Estimates for ideal, clean interfaces

Task: estimate the surrogate r²SCAN+rVV10 result for a Re(0001) [P6₃/mmc]/MnAs(101̄0) [P6₃/mmc] junction.
Answer: work of separation 2.7 J/m²

Task: estimate the surrogate r²SCAN+rVV10 result for a CuBSe₂(110) [I4̄2d]/LiTa₃O₈(110) [C2/c] junction.
Answer: work of separation 0.5 J/m²

Q: What does surrogate r²SCAN+rVV10 give for a Ti₈C₅(011̄2) [R3̄m]/Nb₂C(100) [Pnma] junction?
A: The work of separation is 2.9 J/m².

Q: What does surrogate r²SCAN+rVV10 give for Pm-3n V3Si(110) on I4/mmm Ca4Bi2O(001) (remark: this method failed a lab check: work of separation)?
A: The work of separation is 1.4 J/m².

Task: estimate the surrogate r²SCAN+rVV10 result for R-3m LiPb(10-11) on Fd-3m Ge(111) (remark: this method failed a lab check: work of separation).
Answer: work of separation 1.5 J/m²

Task: estimate the surrogate r²SCAN+rVV10 result for I4/mmm In(110) on P42/mnm RuO2(100).
Answer: work of separation 1.6 J/m²

Task: estimate the surrogate r²SCAN+rVV10 result for Al(001) on Bi2O3(010) (bismite structure) (remark: this method failed a lab check: a work of adhesion's change between two substrates).
Answer: work of separation 1.1 J/m²

Task: estimate the surrogate r²SCAN+rVV10 result for P-3m1 Sb2Te(0001) on Fm-3m ScS(100).
Answer: work of separation 0.7 J/m²

Q: What does surrogate r²SCAN+rVV10 give for Pa-3 CuS2(110) on P63/mmc PtSb(10-10)?
A: The work of separation is 0.7 J/m².

Task: estimate the surrogate r²SCAN+rVV10 result for I41/a BaAu2O4(112) on P4/nmm BaHBr(001).
Answer: work of separation 1 J/m²

Q: What does surrogate r²SCAN+rVV10 give for a Mo₅Ge₃(101) [I4/mcm]/Nb(110) [Im3̄m] junction?
A: The work of separation is 4.3 J/m².

Q: What does surrogate r²SCAN+rVV10 give for a Rb₂ZnCl₄(011) [Pnma]/BaHI(001) [P4/nmm] junction?
A: The work of separation is 0.2 J/m².